Estimates for ideal, clean interfaces

At the ML-r2SCAN+rVV10 level, a C15 HfMo₂(110)/C15 LuIr₂(110) stack shows an ideal work of separation of 6.28 J/m².
At the ML-r2SCAN+rVV10 level, a cubic ErSb(100)/tetragonal PtS(101) stack (remark: this method failed a lab check: work of separation) shows an ideal work of separation of 1.37 J/m².